Rough figures, taken from calculations and perturbed at random

Task: estimate the approximate HSE06 result for O on As's site next to a vacancy of As in zinc-blende GaAs (space group F-43m) (remark: the host may rearrange around O_As–v_As(0); O_As–v_As(-2) can rearrange into a lower defect; the host may rearrange around O_As–v_As(-2); O_As–v_As can rearrange into a lower defect).
Answer: transition level above valence band (0/-2) 1.45 eV

Q: What does approximate HSE06 give for one O atom in place of a host N atom next to C at a site normally held by Si in β-Si3N4 (remark: some electrons of C_Si–O_N(-3) may be the host's own; C_Si–O_N(-7) can rearrange into a lower defect; the host may rearrange around C_Si–O_N(-7); C_Si–O_N(-7) may not be converged; some electrons of C_Si–O_N(-7) may be the host's own)?
A: The -3/-7 thermodynamic level (from VBM) is 5.69 eV.